Neural-network predictions for materials that may not exist (not simulated directly).

ML-DD-RSH-CAM run on ordered ZnTe0.6Se0.4 in I-4m2, Zn_i defect (remark: further charges may be stable) finished: (+/0) charge transition level above the VBM = 1.78 eV
ML-HSE06 run on BiCu2LaO2Se2 in P4mm, Ni_Cu defect (remark: further charges may be stable) finished: (+/0) charge transition level above the VBM = 0.66 eV
ML-HSE06 run on K4O4Sn in P-1, P_O defect (remark: further charges may be stable) finished: (+/0) charge transition level above the VBM = 2.26 eV
ML-DD-RSH-CAM run on ordered Ba1.5Sr0.5ZnWO6 in R3m, F_O defect (remark: further charges may be stable) finished: (+/0) charge transition level above the VBM = 4.57 eV
ML-r²SCAN with HSE06 band edges run on As2Co in P21/c, Te_As defect (remark: further charges may be stable) finished: (+/0) charge transition level above the VBM = 0.40 eV
ML-r²SCAN+rVV10 with HSE06 band edges run on AlLi3S2 in P-3m1, H_i defect (remark: further charges may be stable) finished: (+/0) charge transition level above the VBM = 0.49 eV
ML-HSE06 run on BaMo4O16P2 in I-42m, Y_Ba defect (remark: further charges may be stable) finished: (+/0) charge transition level above the VBM = 1.86 eV
ML-HSE06 run on K3Rb3ScBO6 in R3m, interstitial O (remark: further charges may be stable) finished: (+/0) charge transition level above the VBM = 0.28 eV